## triclinic Bi24AuP7S48 (P1)
ML-HSE06 results
estimated band gap: 1.20 eV

## tetragonal Cu4In4Si7Li12S4 (P-4)
ML-HSE06 results
estimated band gap: 0.74 eV

## monoclinic Mg2YSbO6 (C2/m)
ML-HSE06 results
estimated band gap: 5.09 eV

## monoclinic Y2MgB4O10 (P21/c)
ML-HSE06 results
estimated band gap: 7.43 eV

## monoclinic TlGaSnGe11F31 (P21/c)
ML-HSE06 results
estimated band gap: 4.55 eV

## monoclinic Tl2USn2S6 (C2/m)
ML-HSE06 results
estimated band gap: 1.42 eV

## triclinic Ge3S5F2 (P-1)
ML-HSE06 results
estimated band gap: 3.30 eV

## monoclinic Si6Ge2O15 (C2/m)
ML-HSE06 results
estimated band gap: 5.57 eV

## orthorhombic Rb4Cd2PbSn (Amm2)
ML-HSE06 results
estimated band gap: 0.44 eV

## hexagonal ScTiSbO6 (P6322)
ML-HSE06 results
estimated band gap: 4.23 eV

## triclinic InGa7O12 (P-1)
ML-PBE0 results
estimated band gap: 4.77 eV

## Cd5Zn7Se8S4 (P1)
ML-HSE06 results
estimated band gap: 2.15 eV

## monoclinic CrV2Te4 (C2/m)
ML-HSE06 results
estimated band gap: 0.00 eV

## monoclinic Sr3In4Al2 (Cm)
ML-HSE06 results
estimated band gap: 0.00 eV

## triclinic Sr2Ca6Cr6Ni2O19 (P-1)
ML-DD-r2SCANH with spin-orbit coupling results
estimated band gap: 3.83 eV

## orthorhombic ThMnFe2NiRh (Pmmm)
ML-HSE06 results
estimated band gap: 0.00 eV

## Cd4ZnSe5 (Pbcm)
ML-HSE06 results
estimated band gap: 1.62 eV

## orthorhombic Sc3Mn3CuC2S9 (Pnma)
ML-HSE06 results
estimated band gap: 1.52 eV

## C4H16N10O6S (P-1)
ML-HSE06 results
estimated band gap: 5.37 eV

## tetragonal Ba5BiSn2 (I4/mcm)
ML-HSE06 results
estimated band gap: 0.00 eV

## rhombohedral Y4HfN4 (R-3m)
ML-HSE06 results
estimated band gap: 0.00 eV

## monoclinic Na2FeV4O12 (C2)
ML-HSE06 results
estimated band gap: 1.97 eV

## orthorhombic Cu2PO5 (Cmcm)
ML-HSE06 results
estimated band gap: 0.42 eV

## monoclinic B8V7MoO32 (C2)
ML-HSE06 results
estimated band gap: 1.78 eV